Learned estimates of DFT results for known or invented materials (not first-principles results):

LaInGeS4 in #4, Sn_In defect, in the growth environment that most promotes this defect by ML-r²SCAN+rVV10 with HSE06 band edges (remark: further charges may be stable) -> formation energy for EF in the middle of the band gap 0.53 eV
SnReO4 in #13, (011)-oriented surface by ML-r²SCAN+rVV10 -> surface formation energy 1.19 J m-2
Ta3Ga5 in P-6m2 by ML-r2SCAN meta-GGA -> estimated electronic band gap 0.00 eV
Cu2CdGeSe3S in #8, Ho_Cd defect by ML-r²SCAN with HSE06 band edges (remark: further charges may be stable; 4f levels left out) -> transition level ε(+/0) measured from the VBM 1.03 eV
Y3Sc2Tl5S10 in #14 by ML-HSE06 hybrid DFT -> estimated electronic band gap 1.85 eV
K4H2CSe3 in P21/m, (111) surface by ML-RPBE -> RPBE ΔE_ads(*H) 0.79 eV
VRuPt2 in #59 by ML-r2SCAN meta-GGA -> plasma frequency ωp 3.76 eV
MgHg3Te3Se in #9, Hg_i defect by ML-r²SCAN+rVV10 with HSE06 band edges (remark: further charges may be stable) -> transition level ε(+/0) measured from the VBM 0.75 eV
La2MgO2Se2 in #115, Sb_Se defect by an ML model of the study of a defect (r²SCAN, against HSE06's band edges) (remark: further charges may be stable) -> defect formation enthalpy at mid-gap EF under the growth conditions most favourable to the defect 1.01 eV
Sr5Mg4V6O24 in #70 by ML-HSE06 hybrid DFT -> estimated electronic band gap 4.90 eV
Na4Cd2Si3O10 in #15, (021)-oriented surface, from the bulk band edges by ML-HSE06 hybrid DFT -> ionization energy 6.36 eV
AgCd2AlTe4 in I-42m, F on Te's site, in the growth that favours it most by ML-r²SCAN+rVV10 with HSE06 band edges (remark: further charges may be stable) -> formation energy for EF in the middle of the band gap 2.34 eV
TaW6Ni in #38 by ML-r2SCAN meta-GGA -> plasma frequency ωp 4.45 eV
CoMnTeO6 in P42nm, O vacancy by ML-r²SCAN with HSE06 band edges (remark: further charges may be stable) -> transition level ε(+/0) measured from the VBM 1.08 eV
MoReSi2 in Cm by ML-r2SCAN meta-GGA -> plasma frequency ωp 3.78 eV
RbNa3Cs12Se8 in #6 by ML-r2SCAN meta-GGA -> r2SCAN high-frequency relative permittivity 3.56